Estimates, from a fitted model

Table. ML-estimated high-frequency permittivity.
YTlCdSe$_{3}$ 7.2
WS1.5O0.5 10.2
YbAlS$_{3}$ 5.5
NaLuI4 3.71
Sc$_{4}$Ga$_{2}$CoSe$_{4}$S$_{6}$ 7.0
CsKNiF4 2.10
SrVBiO$_{5}$ 4.17
palladium(I) chloride 6.9